# Values estimated by a neural network for materials that may not exist

Within ML-r2SCAN, Cu3Si in Pmmn (remark: without LO-TO splitting) is found to have a highest phonon wavenumber at q = 0 (without LO–TO splitting) of 312 cm^-1.
Re2Zr2MgPb3O12 in Pn-3m was studied in ML-r2SCAN, where its shear modulus equals 82 GPa.
Within ML-revTPSS, Sn2W in I4/m is found to have an estimated energy band gap of 0.0 eV.
Within ML-r2SCAN+rVV10, the dilute point defect B_P in P in Cmce is found to have an enthalpy of dissolution of the solute from its elemental form of 0.9 eV.
C13H13AgBr2O2S in P-1 was studied in ML-r2SCAN+rVV10, where its shear modulus equals 5 GPa.
Within ML-r2SCAN+rVV10, Sn2Zn2HfTeSe10 in Ama2 is found to have a formation energy of -0.6 eV per atom.
amorphous Mg64Zn27Ga9 oxide was studied in ML-r2SCAN+rVV10 (remark: a learned potential made the glass), where its dens. equals 3.9 g/cm³.
Within ML-r2SCAN+rVV10, the point defect V_Bi^0 in AlBi2Se4Br in C2/m (Bi-rich chemical potentials) is found to have a ΔEf of 3.2 eV.